F$_{8}$Hg$_{2}$Sn (#12) | ML-r2SCAN | static dielectric constant: 9.0